Estimated by a model fitted to DFT

ML-HSE06 predicts that interstitial Cr next to interstitial Fe in α-SnO (P4/nmm) has a pairing energy for neutral pair from neutral constituents (positive means attraction) of 0.59 eV.